Predictions of a model fitted to DFT for materials that may not exist (not simulated directly):

At the ML-r2SCAN+rVV10 level, α-In₂Se₃ monolayer (octahedral In down) on a NiSi₂(110) electrode shows a W_ad (unrelaxed) of 0.71 J m⁻².
At the ML-r2SCAN+rVV10 level, MoSi₂N₄ monolayer on a Ta₂Se electrode shows a W_ad (unrelaxed) of 0.34 J m⁻².